Machine-learning estimates, not calculations

monoclinic HfO2, nearest-neighbor pair of interstitial Co and substitutional Fe on the Hf sublattice
functional: estimated HSE06
remark: shallow levels aren't counted
energy of the +3/+2 transition above the valence band top: 0.29 eV